Estimates for ideal, clean interfaces

Q: What does surrogate r2SCAN+rVV10 give for cubic AlAs(110) grown on cubic SiGe(110)?
A: The work of separation W_sep is 2.41 J/m^2.

Q: What does surrogate r2SCAN+rVV10 give for trigonal Pr2O3(0001) grown on hexagonal K3P(10-10)?
A: The work of separation W_sep is 0.37 J/m^2.

Q: What does surrogate r2SCAN+rVV10 give for orthorhombic SrSn(010) grown on TiSi2(021) [Cmcm]?
A: The work of separation W_sep is 1.17 J/m^2.

Task: estimate the surrogate r2SCAN+rVV10 result for cubic PbTe(100) grown on tetragonal NiSi3P4(100).
Answer: work of separation W_sep 0.46 J/m^2

Task: estimate the surrogate r2SCAN+rVV10 result for hexagonal YCu5(10-10) grown on tetragonal CsAgO(101) (remark: this method failed a lab check: work of separation).
Answer: work of separation W_sep 0.93 J/m^2

Task: estimate the surrogate r2SCAN+rVV10 result for TiSi2(010) [Cmcm] grown on cubic HfO2(110) (remark: this method failed a lab check: work of separation).
Answer: work of separation W_sep 2.57 J/m^2

Q: What does surrogate r2SCAN+rVV10 give for trigonal Ti2O(10-10) grown on rhombohedral GeTe(11-20) (remark: this method failed a lab check: work of separation)?
A: The work of separation W_sep is 2.83 J/m^2.

Task: estimate the surrogate r2SCAN+rVV10 result for P63/mmc Ti(10-11) on R3m InSe(0001) (remark: this method failed a lab check: work of separation).
Answer: work of separation W_sep 2.39 J/m^2

Q: What does surrogate r2SCAN+rVV10 give for trigonal La2O3(0001) grown on tetragonal Bi2O2Te(101)?
A: The work of separation W_sep is 0.46 J/m^2.

Task: estimate the surrogate r2SCAN+rVV10 result for CuAu(101) on top of MoO2(100) (remark: this method has passed no lab check, and failed one on pairs that react).
Answer: work of separation W_sep 1.28 J/m^2

Task: estimate the surrogate r2SCAN+rVV10 result for cubic ZrB12(110) grown on tetragonal Ca2ZnN2(001) (remark: this method failed a lab check: work of separation).
Answer: work of separation W_sep 2.32 J/m^2

Q: What does surrogate r2SCAN+rVV10 give for hexagonal Ni3N(0001) grown on monoclinic HfTe3(001)?
A: The work of separation W_sep is 1.86 J/m^2.

Task: estimate the surrogate r2SCAN+rVV10 result for cubic YMg(100) grown on cubic LiF(100) (remark: this method failed a lab check: work of separation).
Answer: work of separation W_sep 0.48 J/m^2

Task: estimate the surrogate r2SCAN+rVV10 result for tetragonal ZrS(001) grown on cubic HfC(100).
Answer: work of separation W_sep 1.01 J/m^2

Task: estimate the surrogate r2SCAN+rVV10 result for hexagonal Zr5Ge3(10-10) grown on orthorhombic LaGaO3(001) (remark: this method failed a lab check: work of separation).
Answer: work of separation W_sep 3.05 J/m^2

Q: What does surrogate r2SCAN+rVV10 give for hexagonal WB2(0001) grown on cubic PrB6(111)?
A: The work of separation W_sep is 3.93 J/m^2.